Estimated by a model fitted to DFT

{"compound": "rhombohedral Ca2PI (10-14) on orthorhombic Zn2SnO4 (001) [spinel (100)]", "method": "surrogate r2SCAN+rVV10", "separation work [J/m²]": 1.5}
{"compound": "tetragonal Ta3B2 (111) on trigonal ZrTe2 (0001)", "method": "surrogate r2SCAN+rVV10", "separation work [J/m²]": 1.5}
{"compound": "hexagonal MnBi (10-10) on Fe2P-type Pd2Si (11-21)", "method": "surrogate r2SCAN+rVV10", "separation work [J/m²]": 1.7}
{"compound": "tetragonal Hf3Si2 (100) on orthorhombic Si2CN4 (100)", "method": "surrogate r2SCAN+rVV10", "remark": "this method failed a lab check: work of separation", "separation work [J/m²]": 2.6}
{"compound": "Pm-3m LaPd3(110) on I-42m Cu2ZnSiTe4(103)", "method": "surrogate r2SCAN+rVV10", "remark": "this method failed a lab check: work of separation", "separation work [J/m²]": 1.9}
{"compound": "Im-3m Cr(110) on P63/mmc Dy(10-10)", "method": "surrogate r2SCAN+rVV10", "separation work [J/m²]": 2.9}
{"compound": "P63/mmc NiSb(10-11) on P-6m2 WC(10-10)", "method": "surrogate r2SCAN+rVV10", "separation work [J/m²]": 3.2}